Estimated by a model fitted to DFT

Within ML-estimated r²SCAN+rVV10, ScAl3(100) with a TmMg(110) overlayer is found to have a work of separation of 2.4 J/m².

ErMg(100) with a Hf2Te(001) overlayer was studied in ML-estimated r²SCAN+rVV10, where its work of separation equals 1.8 J/m².

P63/mmc Ho(10-10) on P63/mmc Zr2N2S(0001) was studied in ML-estimated r²SCAN+rVV10 (remark: this method failed a lab check: work of separation), where its work of separation equals 3 J/m².

P-3m1 MgCl2(0001) on Ibam SiS2(100) was studied in ML-estimated r²SCAN+rVV10, where its work of separation equals 0.1 J/m².

CsBr(110) with a MgAl2Se4(0001) overlayer was studied in ML-estimated r²SCAN+rVV10, where its work of separation equals 0.2 J/m².

Within ML-estimated r²SCAN+rVV10, BaBiO3(111) with a CuGaO2(01-12) overlayer is found to have a work of separation of 1.1 J/m².

Within ML-estimated r²SCAN+rVV10, FeCo(110) with a ScTe(10-13) overlayer is found to have a work of separation of 2.7 J/m².

Pnma PdGe(011) on C2/m AlNbO4(20-1) was studied in ML-estimated r²SCAN+rVV10 (remark: this method failed a lab check: work of separation), where its work of separation equals 0.5 J/m².

Within ML-estimated r²SCAN+rVV10, trigonal SiO2(10-11) with a Ca3SnO(110) overlayer is found to have a work of separation of 2.8 J/m².

Within ML-estimated r²SCAN+rVV10, Fm-3m ThSe(100) on P-3m1 Ta2C(01-11) is found to have a work of separation of 2 J/m².

Within ML-estimated r²SCAN+rVV10, Ag2BaGeS4(110) with a TiSe2(0001) overlayer (remark: this method failed a lab check: work of separation) is found to have a work of separation of 0.4 J/m².

Within ML-estimated r²SCAN+rVV10, Mo2N(001) with a CaAg(001) overlayer is found to have a work of separation of 2 J/m².